Rough figures, taken from calculations and perturbed at random

approximate HSE06 run on wurtzite AlN (space group P63mc), N vacancy finished: (−/2−) defect level above the top of the valence band = 5.37 eV